Machine-learning estimates, not calculations

Nb(110)/Si-terminated Ti₃SiC₂(0001) interface by ML-r2SCAN+rVV10 (remark: this method has passed no lab check, and failed one on pairs that react) → work of separation 4.74 J/m²
Ta₂AlC(0001) with a ZrSi₂(010) overlayer by ML-r2SCAN+rVV10 → work of separation 5.35 J/m²
Pr₂O₂Te(101) with a Li₃Sb(111) overlayer by ML-r2SCAN+rVV10 → work of separation 0.92 J/m²
Li(100) with a ScGe₂(010) overlayer by ML-r2SCAN+rVV10 → work of separation 2.34 J/m²
LaNi₂(100) with a MoSi₂(001) overlayer by ML-r2SCAN+rVV10 → work of separation 3.59 J/m²
Nb₃B₂(111) with an Al(100) overlayer by ML-r2SCAN+rVV10 → work of separation 3.79 J/m²
Fm-3m Co2MnSn(111) on R-3m Ti5Al2C3(0001) by ML-r2SCAN+rVV10 → work of separation 4.94 J/m²